Surrogate-model predictions

{"formula": "tetragonal ZrO2", "case": "-5 state of Sc substituting Zr and migrating via a Zr vacancy", "xc": "ML-predicted r2SCAN", "hopping barrier for long-range diffusion [eV]": 2.82}
{"formula": "HfO2", "sg": "Pca21", "case": "Ba on the Hf sublattice adjacent to an interstitial Be atom", "xc": "ML-estimated HSE06", "remark": "shallow levels aren't counted", "energy of the -2/-4 transition above the valence band top [eV]": 5.72}
{"formula": "α-Al2O3", "sg": "R-3c, #167", "case": "selenium dopant on an oxygen site paired with an interstitial vanadium atom", "xc": "surrogate HSE06", "remark": "shallow levels aren't counted", "transition level above valence band (+3/+2) [eV]": 2.39}
{"formula": "4H-SiC", "case": "extra Co atom between lattice sites immediately neighbouring In substituting for C", "xc": "ML-estimated HSE06", "remark": "shallow levels aren't counted", "0/-1 level, VBM-referenced [eV]": 3.08}
{"formula": "wurtzite AlN", "case": "Ge_Al-Si_N complex", "xc": "ML-HSE06", "remark": "shallow levels aren't counted", "position of the +2/+1 level above the VBM [eV]": 1.47}
{"formula": "rutile GeO2", "sg": "P42/mnm", "case": "first-neighbour pair formed by Al substituting for Ge and Ca occupying one Ge site", "xc": "estimated HSE06", "remark": "shallow levels aren't counted", "transition level above valence band (0/-1) [eV]": 0.79}
{"formula": "zinc-blende GaAs", "case": "W at a Ga site paired with a Co atom at an interstitial site", "xc": "estimated HSE06", "binding energy with the Fermi level at mid-gap [eV]": -0.02}